The following values are all machine-learning estimates of the named functional's results, rather than calculations or measurements. Some random noise has been added.

Our estimated HSE06 estimate of the capture energy (drop in energy on adding one neutral interstitial to the neutral cluster) for one Nb atom in an interstitial position trapped by a vacancy with four Ga on neighbouring lattice sites in Ge is about 2.6 eV.
Estimated HSE06 pair stabilization energy (energy saved by combining two neutral defects into a neutral complex) for the F interstitial paired with Ti on a host lattice site at nearest-neighbour distance in Ge: about 2.0 eV.
The estimated HSE06 value of the neutral binding energy (referenced to the two isolated neutral defects, positive if pairing is favoured) for a complex of one Zn atom in an interstitial position and As occupying one Ge site at nearest-neighbour separation in SiGe, ordered as zinc blende (the real alloy is random) is about 0.4 eV.
Q: What is the estimated HSE06 trapping energy (energy released when the neutral cluster binds one more neutral interstitial) for the Cu interstitial held at the Sn3V cluster in Si (Fd-3m)? A: 1.8 eV.
Estimated HSE06 | Si with Cd substituting for Si sitting right next to Cl occupying one Si site | neutral-pair binding energy (positive when the pair is more stable than its separate neutral parts) | 2.7 eV
With exchange and correlation described by estimated HSE06, the defect-defect binding energy for a complex of an interstitial S atom and Ti at a site normally held by Ge at nearest-neighbour separation in germanium (remark: all defects neutral) is 1.8 eV.
Turning to a complex of substitutional vanadium on the Si site and Y occupying one Ge site at nearest-neighbour separation in SiGe (F-43m) (remark: all defects neutral), the estimated HSE06 binding energy amounts to 3.56 eV.
